In₀.₀₆₂₅Al₀.₉₃₇₅N–Al₀.₂₅Ga₀.₇₅N heterointerface, strained to GaN (0001) | ML-HSE06 + SOC (remark: this method failed a lab check) | valence band offset of the first layer with respect to the second layer -0.35 eV
Hg₀.₀₆₂₅Zn₀.₉₃₇₅S₀.₁₈₇₅Te₀.₈₁₂₅–In₀.₅Ga₀.₅As heterointerface, strained to InP (110) | ML-HSE06 + SOC (remark: this method failed a lab check) | valence band offset of the first layer with respect to the second layer -0.08 eV
GaSb–In₀.₅Ga₀.₅As₀.₆₈₇₅Sb₀.₃₁₂₅ heterointerface, strained to InAs₀.₉₃₇₅Sb₀.₀₆₂₅ (001) | ML-HSE06 + SOC (remark: this method failed a lab check) | valence band offset of the first layer with respect to the second layer 0.25 eV
CdS0.25Se0.0625Te0.6875/Hg0.5Cd0.5Te on CdTe(110) | ML-HSE06 + SOC (remark: this method failed a lab check) | valence band offset of the first layer with respect to the second layer -0.34 eV
Al0.375Ga0.625N/In0.375Ga0.625N on GaN(0001) | ML-HSE06 + SOC (remark: this method failed a lab check) | valence band offset of the first layer with respect to the second layer -0.65 eV
AlAs₀.₁₂₅Sb₀.₈₇₅–In₀.₃₁₂₅Ga₀.₆₈₇₅Sb heterointerface, strained to InAs (001) | ML-HSE06 + SOC (remark: this method failed a lab check) | valence band offset of the first layer with respect to the second layer -0.64 eV
In₀.₁₂₅Ga₀.₈₇₅As–Hg₀.₀₆₂₅Zn₀.₉₃₇₅S₀.₅₆₂₅Te₀.₄₃₇₅ heterointerface, strained to ZnSe (001) | ML-HSE06 + SOC (remark: this method failed a lab check) | valence band offset of the first layer with respect to the second layer 0.42 eV
In₀.₈₁₂₅Al₀.₁₈₇₅P–AlAs₀.₈₇₅Sb₀.₁₂₅ heterointerface, strained to In₀.₃₁₂₅Ga₀.₆₈₇₅As (001) | ML-HSE06 + SOC (remark: this method failed a lab check) | valence band offset of the first layer with respect to the second layer -0.25 eV
Al₀.₄₃₇₅Ga₀.₅₆₂₅As₀.₆₂₅P₀.₃₇₅–Si₀.₁₅₆₂₅Ge₀.₈₄₃₇₅ heterointerface, strained to Si₀.₅Ge₀.₅ (001) | ML-HSE06 + SOC (remark: this method failed a lab check) | valence band offset of the first layer with respect to the second layer -0.90 eV
In₀.₂₅Ga₀.₇₅As–Zn₀.₄₃₇₅Cd₀.₅₆₂₅S₀.₅Te₀.₅ heterointerface, strained to Zn₀.₃₇₅Cd₀.₆₂₅Se (001) | ML-HSE06 + SOC (remark: this method failed a lab check) | valence band offset of the first layer with respect to the second layer 0.52 eV
Si0.28125Ge0.6875Sn0.03125/InAs0.3125P0.6875 on GaP0.625Sb0.375(001) | ML-HSE06 + SOC (remark: this method failed a lab check) | valence band offset of the first layer with respect to the second layer 0.46 eV
In0.1875Ga0.8125Sb/In0.0625Al0.9375As on InAs(001) | ML-HSE06 + SOC (remark: this method failed a lab check) | valence band offset of the first layer with respect to the second layer 0.92 eV